monoclinic Na₃YBi₂S₆ in No. 12 was studied in ML-r2SCAN and r2SCAN+rVV10, where its ε_inf equals 6.7. The (-111) surface of CoSn3Ge8Te12 in P1 was studied in ML-r2SCAN, where its vacuum work function equals 4.6 eV. Within ML-r2SCAN, cubic V₆ReGa in No. 210 is found to have an elastic shear modulus of 83 GPa. monoclinic Rb₁₀Ag₂PoAs₄Au₂ in No. 9 was studied in ML-HSE06+D3 (remark: without LO-TO splitting), where its ω_max(Γ) equals 244 cm-1. Within ML-r2SCAN, Ba7Sr21Mg4 in P63/mmc is found to have an elastic shear modulus of 7 GPa. Within ML-r2SCAN, AlHfF7 in P21/c is found to have a formation energy per atom of -3.9 eV per atom. Within ML-r2SCAN+rVV10, orthorhombic UPt₂Si₂ in No. 69 is found to have a K_0 of 165 GPa. Within ML-PBEsol + SOC, monoclinic Y₅Sc₅Sb₄As₅ in No. 8 is found to have a room-temperature resistivity of 30 micro-ohm cm. The (100) surface of triclinic Mg₃Hg₂Se₄S₆ in No. 2 (from the bulk band edges) was studied in ML-HSE06, where its E_vac − E_VBM equals 6.1 eV. Within ML-r2SCAN+rVV10, orthorhombic FrYHgSe₃ in No. 63 is found to have an estimated band-gap energy of 1.8 eV. Within ML-r2SCAN and HSE06, triclinic NbO(PO₄) in No. 2 is found to have a static relative permittivity of 13. Within ML-r2SCAN, magnesium in hexagonal close-packed cobalt at 650 K is found to have a GB segregation free energy of -0.5 eV. Within ML-r2SCAN+rVV10, amorphous Ti43Al38Mg19 oxide (remark: a learned potential made the glass) is found to have a Young's modulus E of 132 GPa. The (001) surface of tetragonal Sr₂RhAg₃Sn₄ in No. 115 was studied in ML-r2SCAN, where its E_surf equals 0.8 J m⁻². Within ML-r2SCAN+rVV10, orthorhombic GaSiS₄ in No. 29 is found to have an elastic shear modulus of 13 GPa. orthorhombic HgUO₄ in No. 65 was studied in ML-r2SCAN, where its static relative permittivity equals 15. Pt₃Si deposited on c-BN(001) was studied in ML-r2SCAN, where its interface energy E_int equals 3.9 J m⁻². Within ML-DD-RSH-CAM, the point defect V_{O} in monoclinic CsYCuAgO₄ in No. 14 (remark: further charges may be stable) is found to have an E(1+/0) - E_VBM of 1.5 eV. Within ML-HSE06, amorphous Si81Al19 oxynitride with 6% N (remark: a learned potential made the glass) is found to have an estimated E_gap (incl. tail states) of 5.5 eV. Y2OSe2 in Pnma (at 300 K) was studied in ML-r2SCAN, where its lattice thermal conductivity κ_l in the absence of isotopic disorder equals 3.2 W m-1 K-1. The (112) surface of tetragonal Y₅Al₂Sn in No. 140 was studied in ML-r2SCAN, where its vacuum work function equals 3.0 eV. Within ML-r2SCAN, amorphous As41Y32Ti27 oxide (remark: a learned potential made the glass) is found to have a ΔE_f of -2.8 eV per atom. amorphous Si79Al14Sc7 oxynitride with 30% N was studied in an ML model of a learned potential, where its mass density (ρ) equals 2.7 g/cm^3. trigonal Mg₂Ti₃N₂ in No. 164 was studied in ML-r2SCAN, where its unscreened plasma frequency ω_p from the r²SCAN functional equals 3.2 eV.